Properties predicted by machine learning:

ML-r2SCAN+rVV10 gives Rb2BeGeSe4 (Fddd) an electron effective mass of 0.91 m_0.

ML-r2SCAN+rVV10 gives Ba₂BrHF₂ (P4mm) an electron effective mass of 0.71 m_0.

ML-DFT-r2SCAN predicts that Sn₂PtFeTa₂ (I4̄2d) has an electron effective mass of 0.65 m_0.

ML-DFT-r2SCAN gives NbZnF₆ (I4/m) an electron effective mass of 18.2 m_0.

ML-DFT-r2SCAN predicts that La2Si2O7 (C2/m) has an electron effective mass of 0.65 m_0.

ML-DFT-r2SCAN gives Cs₃O₃C (I4cm) an electron effective mass of 2.37 m_0.

ML-DFT-r2SCAN predicts that SrZn(AsO4)(OH) (P212121) has an electron effective mass of 0.41 m_0.

ML-r2SCAN+rVV10 gives MgCdSe2 (R3m) an electron effective mass of 0.164 m_0.

ML-DFT-r2SCAN predicts that zinc molybdate (ZnMoO₄) (C2/m) has an electron effective mass of 3.4 m_0.

ML-r2SCAN+rVV10 predicts that CeH₂Cl (P3̄m1) has an electron effective mass of 17.8 m_0.

ML-r2SCAN+rVV10 gives K3Na3Al4In2Se12 (R3m) an electron effective mass of 0.31 m_0.

ML-r2SCAN+rVV10, without spin-orbit coupling, over all directions gives La2TeO5 (P1) an electron effective mass of 1.87 m_0.